Machine-learning estimates, not calculations

We ran surrogate r2SCAN+rVV10 on nickel ditelluride (0001) [P-3m1] with a Zr2InN (0001) [P6_3/mmc] overlayer and found that its W_sep is 2.71 J m⁻².